Estimates only: a machine-learned model predicted what each named method would give, and no value below is a calculation or measurement. Some random noise has been added.

Applied to the TiN(001)/C-terminated W2C(110) interface with 6.3 carbon atoms per square nanometre (remark: this method has passed no lab check, and failed one on pairs that react), estimated r2SCAN+rVV10 gives the relaxed adhesion energy (work per area to split the interface, minimized over which surface keeps the impurity) as 1.87 J/m2.
For the K(110)/WSi2(001) interface with 8.9 atoms of chromium per square nanometre (remark: not checked against measurements), we find the estimated r2SCAN work of separation (relaxed separated slabs minus the joined interface, per unit area, with the impurity on its preferred side) to be about 0.8 J/m2.
In this work, the relaxed separation work for a film of Sn(100) on MoO2(-101) with 9.2e14 atoms/cm² of hydrogen at the interface (remark: not checked against measurements) at the estimated r2SCAN level is 0.09 J/m2.
Applied to Re(0001) deposited over 0.14 ML of chlorine on β-silicon nitride-type Si3N4(0001) (remark: this method failed its lab check), estimated r2SCAN+rVV10 gives the relaxed separation work (lower of the values for leaving the impurity on the film or on the substrate) as 2.5 J/m2.
Property: relaxed work of separation; system: the Pd(001)/RuO2(100) stack with an amount of oxygen equivalent to 0.91 ML between the layers (remark: not checked against measurements); estimated r2SCAN value: 1.2 J/m2.
For a system consisting of a film of Fe(110) on CaO(001) with a sheet density of 1.2e15 fluorine atoms per cm² at the interface (remark: not checked against measurements), the estimated r2SCAN relaxed separation work (lower of the values for leaving the impurity on the film or on the substrate) is about 0.66 J/m2.
For the relaxed separation work for a film of Bi(0001) on N-terminated tungsten carbide-type TaN(10-12) with an amount of boron equivalent to 1.17 ML at the interface (remark: this method has passed no lab check, and failed one on pairs that react), the estimated r2SCAN+rVV10 value is 0.33 J/m2.
Going by estimated r2SCAN, the separation energy per unit area (after relaxation, impurity kept on the side that minimizes the energy) for Nb(110) on Ti2N(111) with zirconium at a coverage of 0.62 ML where the two meet (remark: not checked against measurements) should be 2.3 J/m2.
Our estimated r2SCAN+rVV10 estimate of the work of separation after relaxation for rock salt-type TaN(110) covered first with 2.4 fluorine atoms per square nanometre and then with Tl(0001) (remark: this method has passed no lab check, and failed one on pairs that react) is 1.3 J/m2.
Note on the Mo(110)-on-Si-terminated CoSi(111) interface carrying an amount of oxygen equivalent to 0.93 ML (remark: this method has passed no lab check, and failed one on pairs that react): interfacial work of separation (both surfaces relaxed, impurity retained by the one that binds it more strongly) with estimated r2SCAN+rVV10 is about 1.4 J/m2.
